These calculated values have been blurred a little, so none is exact

| compound | space group | system | functional | remark | result |
|---|---|---|---|---|---|
| monoclinic HfO2 | P21/c | interstitial N next to interstitial N | approximate HSE06 | N_i can rearrange into a lower defect | complex binding energy for total charge +4 -0.38 eV |
| α-Al2O3 | - | empty Al lattice site as a nearest neighbour of Cl on the O sublattice | approximate HSE06 | Cl_O–v_Al can rearrange into a lower defect; v_Al can rearrange into a lower defect | charge-conserving binding energy for Cl_O(+1) + v_Al(-3) → Cl_O–v_Al(-2) 2.45 eV |
| monoclinic Ga2O3 | - | Ca substituting for Ga next to Mg on the Ga site | approximate HSE06 | - | 0/-1 level, VBM-referenced 1 eV |